Estimated by a model fitted to DFT

{"compound": "α-beryllium oxide", "system": "interstitial vanadium atom complexed with a vacancy on the oxygen sublattice", "method": "estimated HSE06 hybrid DFT", "remark": "shallow levels aren't counted", "transition level above valence band (+4/+3) [eV]": 1.74}
{"compound": "rutile GeO2", "system": "vacancy on the Ge sublattice as a nearest neighbour of Sc at a site normally held by Ge", "method": "ML-HSE06", "pair binding energy at total charge +1 [eV]": 1.89}